Task: estimate the ML-r2SCAN+rVV10 result for CaCd2Sb2(0001) (P-3m1) on a MoO2(100) (P4_2/mnm) substrate (remark: this method failed a lab check).
Answer: interface separation energy 0.61 J/m^2

Q: What does ML-r2SCAN give for a CaIn2PdTi2(001) slab in #123?
A: The work function is 2.68 eV.

Task: estimate the ML-r2SCAN result for Co4NiZr in #216.
Answer: estimated VBM–CBM gap 0.00 eV

Q: What does ML-r2SCAN+rVV10 give for amorphous Si67B21H12 at 2.129 g/cm³ (remark: a learned potential made the glass)?
A: The modulus of elasticity in tension is 104 GPa.

Q: What does ML-r2SCAN give for In5Rh6Y in #65?
A: The incompressibility is 161 GPa.

Q: What does ML-r2SCAN give for NbRh3 on an AlSb(110) substrate?
A: The interfacial energy γ is 0.19 J/m^2.

Task: estimate the ML-r2SCAN result for the (116) surface of NTi4Mn2 in I4/mmm.
Answer: surface energy 2.08 J/m^2

Q: What does ML-r2SCAN+D3 give for amorphous As41Te29Ge15S10Ga5 (remark: a learned potential made the glass)?
A: The estimated band gap (tail states excluded) is 1.19 eV.

Q: What does ML-r2SCAN+rVV10 with HSE06 band edges give for a film of MoTe2(0001) (P6_3/mmc) on Rb2PtCl6(110) (Fm-3m)?
A: The valence-band offset (MoTe2 minus Rb2PtCl6) is 2.39 eV.

Q: What does ML-r2SCAN give for a F6K3Tb(101) slab in #139 (remark: 4f levels left out)?
A: The ionization energy is 6.84 eV.

Q: What does ML-r2SCAN give for BaLa2S4 in #62?
A: The shear modulus of elasticity is 26.4 GPa.

Q: What does ML-r2SCAN with HSE06 band edges give for a native oxygen interstitial in Ge2O40Sc6Si3Zr9 in #21 (under the most favorable growth conditions for the defect) (remark: further charges may be stable)?
A: The formation energy (E_F = E_g/2) is 1.85 eV.

Task: estimate the ML-r2SCAN+rVV10 and HSE06 result for BaCeGeI9Rb in #163.
Answer: low-frequency dielectric constant 11.4

Q: What does ML-r2SCAN give for the (112) surface of SrRu2Ge2 in I4/mmm?
A: The work function is 4.01 eV.

Q: What does ML-r2SCAN give for Gd3NS3 in #62?
A: The effective mass of electrons is 0.62 m0.

Task: estimate the ML-r2SCAN+rVV10 result for a film of Au(001) on spinel-structured MgAl2O4(001) (remark: this method failed a lab check).
Answer: work of interfacial separation per unit area 0.72 J/m^2

Q: What does ML-r2SCAN give for BS3Sc in #148?
A: The effective mass of holes is 1.11 m0.

Task: estimate the ML-r2SCAN result for the (0001) surface of BaTi5In6Pt3 in P6322.
Answer: surface energy 0.96 J/m^2

Task: estimate the ML-r2SCAN result for a dilute Ni solute in Sn in I41/amd.
Answer: dissolution energy from the elemental solute 0.56 eV

Q: What does ML-r2SCAN+U, with HSE06's ε∞ give for RbFeAs2O7 in P21/c?
A: The low-frequency dielectric constant is 8.7.

Task: estimate the ML-r2SCAN with HSE06's shift result for amorphous Y2O3-Al2O3-La2O3 (molar ratio 71:23:6) (remark: a learned potential made the glass; this method failed a lab check).
Answer: estimated Tauc band gap 5.44 eV

Task: estimate the ML-r2SCAN result for CuPt5Si in #189.
Answer: shear modulus of elasticity 57 GPa

Task: estimate the ML-r2SCAN+rVV10 result for a film of Fe(110) on MnP-structured NiGe(111) (remark: this method failed a lab check).
Answer: work of interfacial separation per unit area 3.51 J/m^2

Q: What does ML-r2SCAN give for a neutral vacancy on the niobium sublattice in In3N4Nb in #221 (Nb-rich regime)?
A: The defect formation enthalpy ΔH_f is 1.20 eV.